Estimated by a model fitted to DFT

## I4/mmm CaO2(001) on P42/mnm MgTa2O6(100)
ML-r²SCAN+rVV10 results
separation work: 0.5 J m⁻²

## Pt2Si(100) [I4/mmm] deposited on BaCu2O2(001) [I41/amd]
ML-r²SCAN+rVV10 results
remark: this method failed a lab check: work of separation
separation work: 1.4 J m⁻²

## Ti3Se4(10-10) [P63/m] deposited on HfTe2(0001) [P-3m1]
ML-r²SCAN+rVV10 results
separation work: 0.82 J m⁻²

## Cu(111) [Fm-3m] deposited on SrCaSn(001) [Pnma]
ML-r²SCAN+rVV10 results
remark: this method failed a lab check: work of separation
separation work: 1.74 J m⁻²

## TiW(100) [Fd-3m] [bcc (100)] deposited on YSi2(001) [I41/amd]
ML-r²SCAN+rVV10 results
separation work: 3.74 J m⁻²

## SrTl(100) [Pm-3m] deposited on CdSe(100) [F-43m]
ML-r²SCAN+rVV10 results
remark: this method failed a lab check: work of separation
separation work: 1.91 J m⁻²

## Pb(110) [Fm-3m] deposited on KErS2(0001) [R-3m]
ML-r²SCAN+rVV10 results
remark: this method failed a lab check: work of separation
separation work: 0.23 J m⁻²

## ScN(001) with a Co(0001) overlayer
ML-r²SCAN+rVV10 results
remark: this method failed its lab check
ideal work of separation (W_sep): 1.94 J m⁻²

## Ni3S2(21-31) [R32] deposited on LaCuOSe(100) [P4/nmm]
ML-r²SCAN+rVV10 results
remark: this method failed a lab check: work of separation
separation work: 1.13 J m⁻²

## Zr(0001) on N-ended TaN(0001) (tungsten carbide structure)
ML-r²SCAN+rVV10 results
remark: this method has passed no lab check, and failed one on pairs that react
ideal work of separation (W_sep): 6.9 J m⁻²

## NbRu(101) [P4/mmm] deposited on AgBr(100) [Fm-3m]
ML-r²SCAN+rVV10 results
remark: this method failed a lab check: work of separation
separation work: 1.75 J m⁻²

## FeAs2(101) [Pnnm] deposited on BaSnO3(100) [Pm-3m]
ML-r²SCAN+rVV10 results
separation work: 1.83 J m⁻²

## GdSb(100) [Fm-3m] deposited on Co(111) [Fm-3m]
ML-r²SCAN+rVV10 results
separation work: 2.57 J m⁻²

## KHgF3(100) [Pm-3m] deposited on ZrSiO4(110) [I41/amd]
ML-r²SCAN+rVV10 results
separation work: 1.82 J m⁻²

## Li(110) on ZrC(001) (rock salt structure)
ML-r²SCAN+rVV10 results
remark: this method has passed no lab check, and failed one on pairs that react
ideal work of separation (W_sep): 1.6 J m⁻²

## TaRu(110) [P4/mmm] deposited on Ag2GeS3(110) [Cmc21]
ML-r²SCAN+rVV10 results
remark: this method failed a lab check: work of separation
separation work: 3.1 J m⁻²